# Machine-learning estimates for real and hypothetical materials

| Crystal | Space group | Functional | Predicted hydrostatic deformation potential of the lowest direct gap (dE/d ln V) [eV] |
|---|---|---|---|
| Pa3Al2P3S16 | Pna2_1 | ML-r2SCAN+U | 0.07 |
| Cu2Na2TeO3 | C2 | ML-r²SCAN | -0.88 |
| HgGa2S2 | Pbca | ML-r2SCAN+rVV10 | 1.01 |
| VRuO4 | P2_1/c | ML-r2SCAN+U | 1.77 |
| Fr2KAlH6 | Fm-3m | ML-r²SCAN | -4.28 |
| BaMoO4 | C2/m | ML-r²SCAN | -0.06 |
| Sc4Al2O9 | P-3c1 | ML-r²SCAN | -2.69 |
| BaZnMnSe3 | Cmcm | ML-r2SCAN+rVV10 | 1.61 |
| Cd4HgSe5 | R3m | ML-r²SCAN | -1.88 |
| Sr3Zr2Ti3Ge4N14 | Imma | ML-r²SCAN | -0.14 |
| CaIr2Au2S2Br12F2 | P31c | ML-r2SCAN+rVV10 | 0.75 |
| Ba5Hf5In6Au4N20 | P3m1 | ML-r²SCAN | -1.23 |
| Rb6AlSb3 | P2_1/m | ML-r2SCAN+rVV10 | -3.30 |
| Ni3CoO4 | Pmn2_1 | ML-r2SCAN+U | -0.61 |
| SrY2Se4 | Cmcm | ML-r2SCAN+rVV10 | 2.89 |
| Sr3O2(PO4) | Cmc2_1 | ML-r²SCAN | 0.42 |
| C8H13NO2 | P2_1 | ML-r2SCAN+rVV10 | 0.69 |
| LiScSeS | P3m1 | ML-r²SCAN | 0.55 |
| Rb2Gd2TeS3 | P1 | ML-r2SCAN+rVV10 | 1.53 |
| CoGa(BS3)2 | R-3 | ML-r2SCAN+U | -0.95 |
| GeGaTe3 | P-31m | ML-r2SCAN+rVV10 | 2.17 |
| Be2AcN3 | P-1 | ML-r²SCAN | 0.48 |
| AgLi2Br6 | P2/m | ML-r2SCAN+U | 0.67 |
| BeAlTiS4 | Imma | ML-r²SCAN | 1.68 |
| YMg6GaFe4O16 | P2/c | ML-r2SCAN+U | 0.61 |
| Ba2AgNbO6 | Fm-3m | ML-r²SCAN | -2.29 |
| K4Ba2SnP4 | Cc | ML-r2SCAN+rVV10 | -1.52 |
| Ni2Al6O11 | P-3 | ML-r2SCAN+U | -0.96 |
| CuGaSeS | I2_12_12_1 | ML-r²SCAN | -4.88 |
| CuZrMoO6 | P4_2nm | ML-r2SCAN+U | 0.86 |
| Mg3InN3 | P6_3/mmc | ML-r²SCAN | -2.62 |
| MgF4 | C2/m | ML-r²SCAN | 0.15 |